Estimated by a model fitted to DFT

With ML-r2SCAN+rVV10, we obtain for Ta2C (0001) [P-3m1] deposited on ScNi2 (110) [Fd-3m] an ideal work of separation of 4.74 J/m².
Calculations on FeAl6 (100) [Cmcm] deposited on CsH (100) [Fm-3m] with ML-r2SCAN+rVV10 (remark: this method failed a lab check: work of separation) yield an ideal work of separation of 0.64 J/m².
With ML-r2SCAN+rVV10, we obtain for Cmcm ZrGe2(021) on P4/mmm TiAlN2(001) [rock salt (100)] an ideal work of separation of 1.74 J/m².
With ML-r2SCAN+rVV10, we obtain for ZrNi3 (0001) [P63/mmc] deposited on CoSn2 (100) [I4/mcm] an ideal work of separation of 2.62 J/m².
Calculations on Ni2B (112) (CuAl2 type) with a La (111) overlayer with ML-r2SCAN+rVV10 (remark: this method has passed no lab check, and failed one on pairs that react) yield an ideal work of separation of 3.6 J/m².
Calculations on Nb (100) [Im-3m] deposited on PtF4 (010) [Fdd2] with ML-r2SCAN+rVV10 (remark: this method failed a lab check: work of separation) yield an ideal work of separation of 6.05 J/m².
Calculations on P6322 Ni3N(0001) on I4/mcm V5Si3(110) with ML-r2SCAN+rVV10 yield an ideal work of separation of 5.14 J/m².
Calculations on I4/m Ti5Te4(110) on Fm-3m Au(100) with ML-r2SCAN+rVV10 yield an ideal work of separation of 1.48 J/m².
Calculations on R32 Ni3Se2(10-11) on Cmce Ba5Sb4(100) with ML-r2SCAN+rVV10 (remark: this method failed a lab check: work of separation) yield an ideal work of separation of 1.07 J/m².
With ML-r2SCAN+rVV10, we obtain for Pnma Cr3C(001) on Pnma Cs2S(101) (remark: this method failed a lab check: work of separation) an ideal work of separation of 1.13 J/m².
Calculations on Nb2B3 (111) [Cmcm] deposited on TlI (001) [Cmcm] with ML-r2SCAN+rVV10 (remark: this method failed a lab check: work of separation) yield an ideal work of separation of 0.96 J/m².
With ML-r2SCAN+rVV10, we obtain for YbIn (111) [Pm-3m] deposited on Mg2Sn (111) [Fm-3m] (remark: this method failed a lab check: work of separation) an ideal work of separation of 1.32 J/m².
With ML-r2SCAN+rVV10, we obtain for MnIr (110) [P4/mmm] deposited on AlGaAs2 (100) [P-4m2] [zincblende (110)] (remark: this method failed a lab check: work of separation) an ideal work of separation of 2.58 J/m².
With ML-r2SCAN+rVV10, we obtain for HgF2 (100) [Fm-3m] deposited on GaAs (100) [F-43m] an ideal work of separation of 2.24 J/m².
Calculations on PtCoO2 (11-20) [R-3m] deposited on ZrSi2 (021) [Cmcm] with ML-r2SCAN+rVV10 yield an ideal work of separation of 3.06 J/m².
Calculations on P63/mmc Mo2GaC(0001) on Fm-3m VH2(111) with ML-r2SCAN+rVV10 yield an ideal work of separation of 4.95 J/m².
With ML-r2SCAN+rVV10, we obtain for In6WO12 (0001) [R-3] deposited on MoTe2 (0001) [P63/mmc] an ideal work of separation of 0.44 J/m².
Calculations on Li2S (111) [Fm-3m] deposited on MgAl2C2 (0001) [P-3m1] with ML-r2SCAN+rVV10 yield an ideal work of separation of 0.42 J/m².
Calculations on Cm ScAl3N4(010) [wurtzite (11-20)] on R-3 ZnSnF6(01-12) with ML-r2SCAN+rVV10 yield an ideal work of separation of 2.21 J/m².
With ML-r2SCAN+rVV10, we obtain for TiTe2 (0001) [P-3m1] deposited on Pd (111) [Fm-3m] an ideal work of separation of 1.68 J/m².
With ML-r2SCAN+rVV10, we obtain for Rh (100) [Fm-3m] deposited on BaSnF6 (11-20) [R-3] (remark: this method failed a lab check: work of separation) an ideal work of separation of 0.45 J/m².
Calculations on Cu6Sn5 (001) [C2/c] deposited on NdHg (100) [Pm-3m] with ML-r2SCAN+rVV10 yield an ideal work of separation of 2.59 J/m².
With ML-r2SCAN+rVV10, we obtain for P6/mmm HfB2(10-11) on F-43m CdTe(100) (remark: this method failed a lab check: work of separation) an ideal work of separation of 1.71 J/m².
With ML-r2SCAN+rVV10, we obtain for NbAs (101) [I41md] deposited on Ti5Si4 (100) [P41212] an ideal work of separation of 3.43 J/m².
Calculations on Fm-3m NbC(100) on Im-3m V(100) with ML-r2SCAN+rVV10 yield an ideal work of separation of 3.79 J/m².
Calculations on RuO2 (110) (rutile type) with a Li (110) overlayer with ML-r2SCAN+rVV10 (remark: this method has passed no lab check, and failed one on pairs that react) yield an ideal work of separation of 3.53 J/m².
With ML-r2SCAN+rVV10, we obtain for HfTe5 (010) [Cmcm] deposited on TiSi2 (021) [Cmcm] an ideal work of separation of 0.6 J/m².
Calculations on GeTe (111) [Fm-3m] deposited on Rb2HgO2 (101) [I4/mmm] with ML-r2SCAN+rVV10 yield an ideal work of separation of 0.78 J/m².
With ML-r2SCAN+rVV10, we obtain for Pm-3m FeRh(100) on Pm-3m YPt3(100) an ideal work of separation of 6.29 J/m².
With ML-r2SCAN+rVV10, we obtain for SrHfO3 (010) [Pnma] deposited on BaWO4 (001) [I41/a] an ideal work of separation of 1.5 J/m².
With ML-r2SCAN+rVV10, we obtain for Fm-3m PbSe(111) on Fm-3m NaI(100) an ideal work of separation of 0.22 J/m².
With ML-r2SCAN+rVV10, we obtain for P63/mmc Co(10-11) on Im-3m Ta(111) an ideal work of separation of 4.43 J/m².